Estimates, from a fitted model

Columns: ML-estimated highest phonon frequency [cm⁻¹]; ML-estimated heat conductivity [W/(m K)]
Cd₀.₃₂Ca₀.₆₈O, 472, 5.7
Cs₂Mg₃Te₄ [Fmmm, no. 69], 277, 0.8
Ca₂Zn₂P₂C₂O₁₃, 1622, 1.7
SrZn₀.₂₅Cu₀.₇₅C₂N₄, 2140, 2.2
Zn₂Bi₅O₁₂, 650, 1.6
LiBiP₂Se₆, 493, 1.0
TiSe₃, 347, 2.1
Ba₂Cr₀.₄₄₆₅Sr₀.₀₂₃₅Ni₀.₅Te₀.₉₄O₆, 771, 2.1